Machine-learning estimates, not calculations

Compound & Method & Remark & Interfacial work of separation [J m-2] \\
\hline
La$_{2}$BiO$_{2}$ (101) (I4/mmm)/TiB (101) (Pnma) interface & ML-predicted r2SCAN+rVV10 & - & 2.58 \\
LiGa (100) (Fd-3m)/Ni$_{3}$Sn$_{4}$ (001) (C2/m) interface & ML-predicted r2SCAN+rVV10 & - & 1.56 \\
Mg (0001) (P6$_{3}$/mmc)/MnPt (101) (P4/mmm) interface & ML-predicted r2SCAN+rVV10 & - & 2.51 \\
Na (110)/LiF (110) (rock salt structure) stack & ML-predicted r2SCAN+rVV10 & this method failed a lab check: a work of adhesion's change between two substrates & 0.37 \\
Ta$_{2}$C (10-10) (P-3m1)/Ni$_{3}$Se$_{2}$ (10-11) (R32) interface & ML-predicted r2SCAN+rVV10 & - & 3.46 \\
Pnma ZrGe(010) on P63mc CdSe(10-10) & ML-predicted r2SCAN+rVV10 & this method failed a lab check: work of separation & 1.12 \\
NiAl (110) (Pm-3m)/CoPt (101) (P4/mmm) interface & ML-predicted r2SCAN+rVV10 & - & 3.94 \\
TiSe$_{2}$ (0001) (P-3m1)/LaMg$_{3}$ (110) (Fm-3m) interface & ML-predicted r2SCAN+rVV10 & - & 1.57 \\
Pm-3m Ba3SnO(110) on Fm-3m LiBr(110) & ML-predicted r2SCAN+rVV10 & this method failed a lab check: work of separation & 0.43 \\
NbAu$_{2}$ (11-20) (P6/mmm)/NdRhO$_{3}$ (100) (Pnma) interface & ML-predicted r2SCAN+rVV10 & this method failed a lab check: work of separation & 3.1 \\
I41/amd Mo2N(001) on P21/m Pt6Si5(001) & ML-predicted r2SCAN+rVV10 & - & 3.09 \\
I41md NbAs(001) on F-43m GaSb(110) & ML-predicted r2SCAN+rVV10 & this method failed a lab check: work of separation & 2.61 \\
P-3m1 Ta2C(01-11) on Pnnm RuSb2(110) & ML-predicted r2SCAN+rVV10 & this method failed a lab check: work of separation & 2.07 \\
Cu$_{3}$Sn (001) (Pmmn)/Ni$_{2}$In$_{3}$ (01-11) (P-3m1) interface & ML-predicted r2SCAN+rVV10 & - & 1.77 \\
Fd-3m Ti2C(100) on I4/mcm Ba3TiS5(001) & ML-predicted r2SCAN+rVV10 & this method failed a lab check: work of separation & 1.42 \\
CoB (210) (Pnma)/CuInS$_{2}$ (110) (I-42d) interface & ML-predicted r2SCAN+rVV10 & this method failed a lab check: work of separation & 1.5 \\
Fm-3m Co2FeSi(100) on Pm-3m HoHg(100) & ML-predicted r2SCAN+rVV10 & - & 3.6 \\
Fm-3m MnS(100) on F-43m ScNiBi(110) & ML-predicted r2SCAN+rVV10 & - & 1.09 \\
R-3m RbLaS2(10-14) on Pmn21 Te2SO7(010) & ML-predicted r2SCAN+rVV10 & - & 0.25 \\
ZnS (110) (F-43m)/MgSe$_{2}$ (110) (Pa-3) interface & ML-predicted r2SCAN+rVV10 & - & 0.62 \\
Pt$_{3}$Si (11-1) (C2/m)/PrCd (110) (Pm-3m) interface & ML-predicted r2SCAN+rVV10 & - & 3.28 \\
Be (0001)/SiO$_{2}$ (001) (α-cristobalite structure) stack & ML-predicted r2SCAN+rVV10 & this method failed a lab check: a work of adhesion's change between two substrates & 1.8 \\
Fm-3m YSe(100) on R-3m NaRhO2(0001) & ML-predicted r2SCAN+rVV10 & this method failed a lab check: work of separation & 0.36 \\
W (110)/B-terminated AlB$_{2}$ (0001) (aluminium diboride structure) stack & ML-predicted r2SCAN+rVV10 & this method has passed no lab check, and failed one on pairs that react & 5.14 \\